Surrogate-model predictions (not first-principles results).

ML-r²SCAN run on W2Ni7 intermetallic [C2/m] finished: predicted bandgap = 0.0 eV